| Formula | Symmetry | System | Method | Remark | Result |
|---|---|---|---|---|---|
| Al$_{2}$O$_{2}$Se | Cmc2$_{1}$, no. 36 | - | ML-HSE06 | - | predicted band gap 3.7 eV |
| Cu4SnP10 | R3m | O on P's site, in the growth that favours it most | ML-r2SCAN with HSE06 band edges | further charges may be stable | formation energy with Fermi level in mid gap 1.8 eV |